Estimated by a model fitted to DFT

Calculations on a nearest-neighbor pair of a sodium interstitial and a Sr_Hf substitution in HfZrO4 (Pc) (an ordered alloy) with ML-HSE06 (remark: shallow levels aren't counted) yield a +1/-1 thermodynamic level (from VBM) of 1.09 eV.